Surrogate-model predictions

According to surrogate HSE06, C on the N site next to W replacing a Ga atom in wurtzite GaN has a binding energy of the complex formed via C_N(-1) + W_Ga(+1) → C_N–W_Ga(0) of 1.04 eV.
According to estimated HSE06, a nearest-neighbor pair of substitutional Mn on the Al sublattice and Fe in place of one Al atom in w-AlN (remark: shallow levels aren't counted) has a ε(+1/0) referenced to the valence band edge of 1.31 eV.
At the ML-predicted HSE06 level, substitutional I on the O site in the first coordination shell of one S atom in place of a host O atom in baddeleyite-type HfO2 shows a Fermi-level-dependent binding energy at the host's own trapped hole's level of -4.08 eV.
According to ML-predicted HSE06, Cl on O's site next to Sn on Ce's site in fluorite CeO2 has a fixed-charge binding energy (q = +4) of 0.33 eV.
At the surrogate HSE06 level, the nearest-neighbour pair of one Mo atom in place of a host W atom and the Ga-on-Se substitution in 2H-WSe2 (remark: shallow levels aren't counted) shows a ε(+1/0) referenced to the valence band edge of 0.12 eV.
According to ML-predicted HSE06, a nearest-neighbor pair of N at an O site and Fe substituting for Zr in HfZrO4 in Pc (an ordered alloy) (remark: shallow levels aren't counted) has a ε(+6/+5) above the valence band maximum of 0.51 eV.
At the surrogate r2SCAN level, interstitially diffusing Cr in charge state +2 in germanium shows an activation energy for migration of 0.52 eV.
According to ML-r2SCAN, Te_i, q = 0 in rutile GeO2 has a migration energy of 0.76 eV.
At the estimated HSE06 level, a complex of one Na atom in place of a host Sn atom and one Cu atom in an interstitial position at nearest-neighbour separation in rutile SnO2 in P42/mnm (remark: shallow levels aren't counted) shows a thermodynamic charge transition level (0/-1) from the valence band of 1.31 eV.
At the surrogate HSE06 level, an Ag atom occupying a Si site next to substitutional As on the Si sublattice in SiGe, ordered as zinc blende (the real alloy is random) (remark: shallow levels aren't counted) shows a 0/-1 ionization level above the VBM of 0.57 eV.
At the ML-predicted r2SCAN level, vacancy-assisted As on S sites (with V_S) in the -1 charge state in zinc-blende ZnS shows a migration energy of 2.54 eV.
At the ML-r2SCAN level, vacancy-assisted F on Ru sites (with V_Ru) in Ru (hcp) shows an activation energy for migration of 1.29 eV.
According to ML-estimated HSE06, the Ca_Si-Y_Si pair in alpha-quartz SiO2 has a binding energy associated with Ca_Si(0) + Y_Si(0) → Ca_Si–Y_Si(0) of 2.36 eV.
At the ML-predicted HSE06 level, Ga occupying one Al site directly beside one N atom in an interstitial position in rhombohedral perovskite LaAlO3 shows a fixed-charge binding energy for Ga_Al(0) + N_i(+2) → Ga_Al–N_i(+2) of 0.17 eV.
At the ML-estimated HSE06 level, interstitial As atoms in charge state +5 in crystalline InGaZnO4, with Ga and Zn ordered in rows shows a diffusion barrier of 1.96 eV.
According to ML-predicted r2SCAN, Au on interstitial sites in charge state -1 in ZnSe in F-43m (zinc-blende) has an energy barrier for diffusion (excluding formation) of 0.78 eV.
At the ML-predicted HSE06 level, a nearest-neighbor pair of a S_O substitution and carbon replacing a zirconium atom in monoclinic ZrO2 shows a binding energy (positive if they attract) (between neutral defects) of 2.32 eV.
According to ML-HSE06, Fe on the Sr site paired with Sn in place of one Sr atom in antiferrodistortive SrTiO3 has a binding energy (positive if they attract) (Fe_Sr(+1) + Sn_Sr(+2) + h⁺ → Fe_Sr–Sn_Sr(+4)) of 0.03 eV.
According to ML-predicted HSE06, the In_Mg-Re_Mg pair in rock-salt MgO has a binding energy of the complex formed via In_Mg(+1) + Re_Mg(+3) → In_Mg–Re_Mg(+4) of -1.22 eV.
According to estimated HSE06, a complex of a hydrogen atom at an interstitial site and a sodium interstitial in hexagonal La2O3 in P-3m1 (remark: shallow levels aren't counted) has a +2/0 ionization level above the VBM of 3.21 eV.
According to estimated r2SCAN, migration of interstitial Cu in SiC in P63mc (4H, charge 0) has a diffusion barrier of 1.14 eV.
At the ML-estimated r2SCAN level, interstitial Sn in the +4 charge state in WS2 (bulk 2H) shows a diffusion barrier of 1.69 eV.
At the surrogate HSE06 level, a complex of an extra, interstitial nitrogen atom and a Na_i interstitial in silicon shows a neutral binding energy of 1.48 eV.
According to ML-predicted r2SCAN, B_Mo bound to a nearest-neighbour Mo vacancy in bcc Mo has a migration barrier of 1.41 eV.
According to surrogate HSE06, a complex of substitutional Ti on the Si site and a single Y atom replacing Si at nearest-neighbour separation in β-Si3N4 (remark: shallow levels aren't counted) has a +1/0 ionization level above the VBM of 0.33 eV.
At the estimated HSE06 level, the 1NN complex of substitutional Sb on the Zn site with one Ag atom in place of a host Zn atom in zincite (ZnO) shows a binding energy (positive if they attract) (Ag_Zn(-1) + Sb_Zn(+3) → Ag_Zn–Sb_Zn(+2)) of 1.48 eV.
At the surrogate HSE06 level, a vacancy of N next to interstitial Cr in cubic BN shows an energy released by the reaction v_N(-1) + Cr_i(0) → v_N–Cr_i(-1) of 4.75 eV.
According to ML-HSE06, Be on In's site next to Se on O's site in cubic In2O3 has a binding energy of the complex formed via Be_In(-1) + Se_O(0) → Be_In–Se_O(-1) of 0.92 eV.
At the estimated HSE06 level, a complex of iron at a gallium site and a sodium interstitial in zinc-blende GaSb shows a complex binding energy with E_F at the valence band's top of 0.39 eV.
At the ML-predicted HSE06 level, a Cu_Ga substitution next to a gallium interstitial in monoclinic Ga2O3 shows a binding energy (positive if they attract) (Cu_Ga(-1) + Ga_i(+3) → Cu_Ga–Ga_i(+2)) of 2.5 eV.
At the ML-predicted HSE06 level, a Ni interstitial beside the Cd vacancy in zinc-blende CdTe (remark: shallow levels aren't counted) shows a transition level above valence band (0/-1) of 0.86 eV.
According to surrogate r2SCAN, Au_Ti bound to a nearest-neighbour Ti vacancy in TiSi2 (C54) has a migration barrier of 4.57 eV.